Machine-learning estimates, not calculations

formula  functional  remark  W<sub>sep</sub> [J m⁻²]
P4/nmm TaMoN(001) on Pnma NaMgF3(101)  estimated r²SCAN+rVV10  this method failed a lab check: work of separation  0.78
Tm<sub>2</sub>O<sub>2</sub>S (01-11) [P-3m1] covered by V (110) [Im-3m]  estimated r²SCAN+rVV10  this method failed a lab check: work of separation  2.5
AlF<sub>3</sub> (0001) [R-3c] covered by As<sub>2</sub>Te<sub>3</sub> (100) [C2/m]  estimated r²SCAN+rVV10  -  0.22
BaAu<sub>2</sub>P<sub>4</sub> (001) [Fddd] covered by CeO<sub>2</sub> (111) [Fm-3m]  estimated r²SCAN+rVV10  -  0.97
AuZn (111) [Pm-3m] covered by Cu<sub>3</sub>Au (100) [Pm-3m]  estimated r²SCAN+rVV10  -  2.96
Hf<sub>2</sub>Si (211) [I4/mcm] covered by Ti<sub>2</sub>O (10-10) [P-3m1]  estimated r²SCAN+rVV10  -  4.25
Mo-terminated Mo<sub>3</sub>Si (110) (A15 type)/La (001) interface  estimated r²SCAN+rVV10  this method has passed no lab check, and failed one on pairs that react  3.17
I4/mmm In(110) on Fddd RuGa2(010)  estimated r²SCAN+rVV10  this method failed a lab check: work of separation  2.11